Surrogate-model predictions

monoclinic HfS3 (001) with a tetragonal NbAs (103) overlayer; ML-predicted r2SCAN+rVV10 (remark: this method failed a lab check: work of separation); work of separation: 0.67 J/m2
tetragonal MgF2 (110) with a body-centered cubic Nb (110) overlayer; ML-predicted r2SCAN+rVV10 (remark: this method failed a lab check: work of separation); work of separation: 0.74 J/m2